These calculated values have been blurred a little, so none is exact.

For the E_form(vacancy) for Ti-vacancy-assisted migration of Ti-site Cu in hcp Ti (P6_3/mmc, No. 194), the approximate DFT (r2SCAN) value is 2.56 eV.
The predicted E_form(vacancy) for vanadium migration by the vacancy mechanism in Ti (P63/mmc, hcp, on Ti's site, paired with a vacancy of Ti) (remark: The search reached its limit of time before it had tried every likely hop, so a lower path is likelier than usual), using approximate DFT (r2SCAN), is 2.63 eV.
According to approximate DFT (r2SCAN), the E_form(vacancy) for Cr migration by the vacancy mechanism in Cu (Fm-3m, fcc, on Cu's site, paired with a vacancy of Cu) equals 1.3 eV.
With the approximate DFT (r2SCAN) functional, the E_form(vacancy) for Al-vacancy-assisted migration of Al-site Cr in Al (remark: The lowest form has the vacancy as far from the guest as the definition allows, so they may repel, and be kept together only by the definition) works out to about 0.7 eV.
For the E_form(vacancy) of Mo-vacancy-assisted migration of Mo-site In in Mo, approximate DFT (r2SCAN) yields 3.30 eV.
The short answer is that the approximate DFT (r2SCAN) E_form(vacancy) for Pt-vacancy-assisted migration of Pt-site Ti in Pt (remark: The lowest form has the vacancy as far from the guest as the definition allows, so they may repel, and be kept together only by the definition) is 0.84 eV.
